# Machine-learning estimates for possibly hypothetical materials

| Compound | Space group | Theory | Remark | Maximum zone-center phonon frequency (no LO-TO splitting) [cm⁻¹] |
|---|---|---|---|---|
| MnCdH4Se4O14 | P-1 | ML-r²SCAN+rVV10 | without LO-TO splitting | 3400 |
| Tl5Sn6BrN3Cl19 | C2/c | ML-r²SCAN+rVV10 | without LO-TO splitting | 910 |
| NaTaSe2 | P63/mmc | ML-r2SCAN meta-GGA | without LO-TO splitting | 279 |
| Y3Sr3NbS8 | R-3m | ML-r²SCAN+rVV10 | without LO-TO splitting | 306 |